crystal  space group  theory  bulk elastic modulus [GPa]
Al<sub>9</sub>V<sub>14</sub>Ga<sub>3</sub>Ru<sub>2</sub>  R3m, no. 160  ML-r²SCAN  140
Ca6PtAu5  Cmmm  ML-r²SCAN  60
TiPtTeO<sub>6</sub>  C2/c, no. 15  ML-r2SCAN+U  145
Bi<sub>2</sub>MnThO<sub>6</sub>  R3, no. 146  ML-r2SCAN+U  68
Zr<sub>2</sub>CoPdSi<sub>4</sub>  Amm2, no. 38  ML-r²SCAN  162
CdHf(AsO4)2  I-4m2  ML-r²SCAN  162
LiMg<sub>7</sub>  P4/mmm, no. 123  ML-r²SCAN  35.7
ReFeC<sub>4</sub>  Pmma, no. 51  ML-PBEsol  348